The following values are all machine-learning estimates of the named functional's results, rather than calculations or measurements. Some random noise has been added.

Estimated DFT-HSE06 overall binding energy for a vacancy with two Ge and two N on neighbouring lattice sites in Si-I (remark: all defects neutral): 5.8 eV.
Entry for Te on a host lattice site placed at the Pt₂Ga₃-on-Ge(001) interface (remark: an idealized interface): estimated DFT-r2SCAN dopant segregation energy = -1.9 eV.
Method: estimated DFT-HSE06; property: binding energy (positive if they attract) (between neutral defects); structure: Cd on Ga's site next to interstitial Na in InGaZnO4 (P2/m, an ordered alloy); value: 3.4 eV.
For a system consisting of the Ta(110)/tetragonal zirconia-type ZrO₂(101) junction incorporating C at 0.56 monolayer coverage (remark: not checked against measurements), the estimated DFT-r2SCAN relaxed work of separation is 0.36 J/m².
In the case of one In atom in place of a host Si atom at the junction of ErSb and SiGe(110) (remark: an idealized interface), the dopant segregation energy (positive if the dopant prefers the semiconductor interior to every interface site) from estimated DFT-r2SCAN is -1.3 eV.
Within estimated DFT-r2SCAN, the bulk-to-interface segregation energy for the Li/Si(001) heterointerface hosting Al on a host lattice site (remark: an idealized interface) comes to -1.35 eV.
The estimated DFT-r2SCAN result for the relaxed separation work of the Pb(111)/B-ended ZrB₂(0001) interface after the addition of an amount of S equivalent to 1.14 ML (remark: not checked against measurements) is about 0.55 J/m².
The entry for one Ti atom in an interstitial position at the interface that Si(111) forms with TaN (rock salt) (remark: an idealized interface) records the estimated DFT-r2SCAN bulk-to-interface transfer energy (dopant energy at the best interface site minus that in the semiconductor) as about -1.8 eV.
The value we adopt for the estimated DFT-HSE06 binding energy Eb for neutral pair from neutral constituents (energy released on pairing) of the F_Ge-Fe_Ge complex in zinc-blende Si0.5Ge0.5 (an ordered alloy) is 1.2 eV.
The entry for interstitial Zr paired with interstitial Li in β-Si3N4 records the estimated DFT-HSE06 binding energy (positive if they attract) (between neutral defects) as 1.0 eV.
What does estimated r2SCAN+rVV10 give for the relaxed adhesion energy (work per area to split the interface, minimized over which surface keeps the impurity) of Ag(001)/tetragonal zirconia-type ZrO₂(101) with 8.1e14 S atoms per square centimetre between film and substrate (remark: this method failed a lab check: a work of adhesion's change between two substrates)? 0.4 J/m².
Modelling the interface between Ta(110) and Ti-ended Ti₂AlN(0001) containing B at a coverage of 0.90 ML (remark: not checked against measurements) with estimated DFT-r2SCAN, one finds that the work of adhesion (energy per area to part the interface into relaxed surfaces, leaving the impurity where the energy is lower) is about 5.5 J/m².
